Properties predicted by machine learning for real and hypothetical materials (not simulated directly)

an ML model of a dielectric-dependent hybrid+SOC run on SrZr0.5Ti0.5O3/KNb0.25Sb0.75O3 interface (substrate: KTaO3(001)) (remark: this method failed a lab check) finished: barrier height for electrons going from SrZr0.5Ti0.5O3 to KNb0.25Sb0.75O3 = -2.01 eV
ML-HSE06+SOC run on Al0.9375Ga0.0625As0.5625P0.4375/ZnS0.125Se0.5Te0.375 interface (substrate: GaAs(110)) (remark: this method failed a lab check) finished: barrier height for electrons going from Al0.9375Ga0.0625As0.5625P0.4375 to ZnS0.125Se0.5Te0.375 = 0.15 eV
ML-r2SCAN+rVV10 run on Ge0.95Ta0.05O2.02 glass (remark: a learned potential made the glass) finished: E = 45.7 GPa
ML-r²SCAN run on Cr3NiP2 (Pmm2, no. 25) finished: estimated electronic band gap = 0.00 eV
ML-r²SCAN run on Sc2Ga5Al (Pbam) finished: formation energy per atom = -0.50 eV per atom
ML-r²SCAN run on Zr4MoCo (Cmmm), (132) surface finished: workfunction = 3.90 eV
ML-r²SCAN run on a-SiO2/a-HfO2 (oxide layer: 75% Gd + 25% Te) (remark: a learned potential made the glass; this method failed a lab check; the HfO2 is largely crystalline) finished: Vth shift = -0.466 V
ML-r2SCAN with HSE06's shift run on In0.44Sn0.42Al0.14O1.71 glass (remark: a learned potential made the glass; this method failed a lab check) finished: estimated optical band gap Eg from the Tauc plot = 2.35 eV
an ML model of a learned potential run on Ta0.51Si0.25Mg0.24O2.015 glass finished: volumetric mass density = 5.32 g/cm^3
ML-HSE06 run on TlCa2AlO4 (Pmn21, no. 31) finished: estimated electronic band gap = 3.58 eV
ML-r2SCAN+rVV10 with HSE06 band edges run on R-3c GaF3(01-12) on P4/nmm BiOF(001) finished: barrier height for holes going from GaF3 to BiOF = -3.64 eV
ML-r2SCAN+rVV10 run on MgSnHgBr3 (P21/m, no. 11) finished: bulk modulus B = 14.7 GPa